Estimated by a model fitted to DFT

1. diamond cubic silicon (space group Fd-3m), defect pair of a copper interstitial and a copper interstitial (Cu_i–Cu_i): ML-HSE06 hybrid DFT binding energy (positive if they attract) (Cu_i(0) + Cu_i(0) → Cu_i–Cu_i(0)) 0.63 eV
2. α-quartz germanium dioxide (space group P3121), defect pair of germanium-site lanthanum and germanium-site sodium (La_Ge–Na_Ge): ML-predicted HSE06 hybrid DFT binding energy (positive if they attract) (La_Ge(-1) + Na_Ge(-2) → La_Ge–Na_Ge(-3)) -0.03 eV
3. m-zirconia, defect pair of zirconium-site indium and zirconium-site titanium (In_Zr–Ti_Zr): estimated HSE06 hybrid DFT binding energy (positive if they attract) (In_Zr(0) + Ti_Zr(0) → In_Zr–Ti_Zr(0)) 0.22 eV
4. wurtzite AlN (space group P63mc), As on N's site next to Fe on Al's site: surrogate HSE06 hybrid DFT binding energy (positive if they attract) (As_N(+1) + Fe_Al(0) → As_N–Fe_Al(+1)) 1.16 eV